Surrogate-model predictions for possibly hypothetical materials (not calculations):

When ZrSi/GaP(110) is calculated with ML-DFT (r2SCAN), the interface energy E_int is 0.47 J/m².
We ran ML-DFT (r2SCAN) on Cr/ZnO(000-1) and found that its interface energy E_int is -0.09 J/m².
We ran ML-DFT (r2SCAN) on Ni3Si/GaN(000-1) and found that its interface energy E_int is 1.87 J/m².
We ran ML-DFT (r2SCAN) on ZrGe/AlGaN2(0001) and found that its interface energy E_int is 1.04 J/m².
When MoSi2/GaP(110) is calculated with ML-DFT (r2SCAN), the interface energy E_int is 1.83 J/m².
When ScRh3/ZnO(000-1) is calculated with ML-DFT (r2SCAN), the interface energy E_int is -1.79 J/m².
We ran ML-DFT (r2SCAN) on VNi2Ga/ZnO(0001) and found that its interface energy E_int is 0.46 J/m².
When TiSi2/diamond(100) is calculated with ML-DFT (r2SCAN), the interface energy E_int is 3.53 J/m².
When Be/ZnO(000-1) is calculated with ML-DFT (r2SCAN), the interface energy E_int is -4.40 J/m².
When Hf on 4H-SiC(000-1) is calculated with ML-DFT (r2SCAN), the interface energy E_int is -0.47 J/m².
We ran ML-DFT (r2SCAN) on Pd2Ge/InP(110) and found that its interface energy E_int is 0.73 J/m².
We ran ML-DFT (r2SCAN) on VPt2/InGaP2(001) and found that its interface energy E_int is 0.59 J/m².
When Nb3Sn/CdS(000-1) is calculated with ML-DFT (r2SCAN), the interface energy E_int is -0.01 J/m².
When Mg2Au/Cd2SeTe(001) is calculated with ML-DFT (r2SCAN), the interface energy E_int is -0.18 J/m².
When LaTe/AlGaAs2(001) is calculated with ML-DFT (r2SCAN), the interface energy E_int is 0.17 J/m².
When MoSi2/α-Ga2O3(11-20) is calculated with ML-DFT (r2SCAN), the interface energy E_int is -0.64 J/m².
When WRh3/Si(110), with interfacial C is calculated with ML-DFT (r2SCAN), the interface energy E_int is -0.42 J/m².
We ran ML-DFT (r2SCAN) on YIn3/Si(100) and found that its interface energy E_int is 0.72 J/m².
When WN/ZnS(110) is calculated with ML-DFT (r2SCAN), the interface energy E_int is -0.53 J/m².
When ZrB12/Si(110), with interfacial Al is calculated with ML-DFT (r2SCAN), the interface energy E_int is 1.09 J/m².
When PdTe2/Ge(110) is calculated with ML-DFT (r2SCAN), the interface energy E_int is 0.56 J/m².
We ran ML-DFT (r2SCAN) on Ti3Cu4/AlP(001) and found that its interface energy E_int is -0.04 J/m².
When Zr5Si3/diamond(110) is calculated with ML-DFT (r2SCAN), the interface energy E_int is 3.69 J/m².
We ran ML-DFT (r2SCAN) on RuAl/AlGaAs2(001) and found that its interface energy E_int is 1.09 J/m².
We ran ML-DFT (r2SCAN) on ZrGe2/diamond(100) and found that its interface energy E_int is 3.31 J/m².
We ran ML-DFT (r2SCAN) on YSn3 on InP(001) and found that its interface energy E_int is -0.06 J/m².
We ran ML-DFT (r2SCAN) on NiSi/CdTe(110) and found that its interface energy E_int is 1.34 J/m².
When PdSi on O-terminated diamond(001) is calculated with ML-DFT (r2SCAN), the interface energy E_int is -1.92 J/m².
We ran ML-DFT (r2SCAN) on HfW2/α-Ga2O3(0001) and found that its interface energy E_int is -3.21 J/m².
We ran ML-DFT (r2SCAN) on Cu2As/AlN(10-10) and found that its interface energy E_int is 1.82 J/m².
When YRh on GaAs(001) is calculated with ML-DFT (r2SCAN), the interface energy E_int is -0.29 J/m².
We ran ML-DFT (r2SCAN) on RuO2 on Si(111), with segregated Te and found that its interface energy E_int is -4.26 J/m².